Values estimated by a neural network for real and hypothetical materials (not simulated directly):

ML-HSE06 predicts that interstitial H in Tm5(BO3)2F9 [C2/c] (remark: further charges may be stable; 4f levels left out) has a transition level above valence band (0/-1) of 4.8 eV. ML-HSE06 predicts that In on Se's site in GeAsSe [Pnna] (remark: further charges may be stable) has a transition level above valence band (0/-1) of 1.4 eV. ML-r2SCAN with HSE06 band edges predicts that a Zr-on-Lu substitution in LuBiO3 [Pnma] (remark: further charges may be stable) has a transition level above valence band (0/-1) of 3.1 eV. ML-HSE06 predicts that a Si-on-Al substitution in Sr2GaAlSe5 [Cmc2_1] (remark: further charges may be stable) has a transition level above valence band (0/-1) of 1.5 eV. ML-HSE06 gives antisite P on the In sublattice in ordered In0.25Al0.75P [P-43m] (remark: further charges may be stable) a transition level above valence band (0/-1) of 2.2 eV. ML-r2SCAN+rVV10 with HSE06 band edges gives Fe on Mg's site in Mg3CdTe4 [P-4m2] (remark: further charges may be stable) a transition level above valence band (0/-1) of 2.4 eV. ML-r²SCAN gives N on O's site in HfO2 [P21/c] (remark: further charges may be stable) a transition level above valence band (0/-1) of 2.0 eV. ML-r2SCAN with HSE06 band edges predicts that an O vacancy defect in Mg2Sn3O8 [C2/m] (remark: further charges may be stable) has a transition level above valence band (0/-1) of 4.3 eV. ML-r2SCAN+rVV10 with HSE06 band edges gives an In vacancy defect in AgNaInGaTe4 [I-4] (remark: further charges may be stable) a transition level above valence band (0/-1) of 0.4 eV. ML-r2SCAN+rVV10 with HSE06 band edges predicts that interstitial S in SnGeS2 [R3m] (remark: further charges may be stable) has a transition level above valence band (0/-1) of 0.3 eV. ML-r2SCAN with HSE06 band edges predicts that an Al-on-Ge substitution in CZGS (Cu2ZnGeS4) [I-4] (remark: further charges may be stable) has a transition level above valence band (0/-1) of 0.1 eV. ML-DD-RSH-CAM predicts that an O vacancy defect in IrCO3 [R-3c] (remark: further charges may be stable) has a transition level above valence band (0/-1) of 2.7 eV.